Q: What does ML-DFT-r2SCAN give for Al alloyed with I (T = 750 K)?
A: The free energy of segregation to grain boundaries is -1.8 eV.

Task: estimate the ML-DD-r²SCANH with spin-orbit coupling result for Rb2TlLaO4 (space group I-4).
Answer: estimated band gap 3.9 eV

Q: What does ML-DFT-r2SCAN give for Al2SnO4 (space group Cm, monoclinic)?
A: The static permittivity is 14.

Task: estimate the ML-DFT-r2SCAN result for a (001)-oriented Cr8Ga6Cu2Ir9 surface (space group Pmm2, orthorhombic).
Answer: surface energy 1.9 J/m²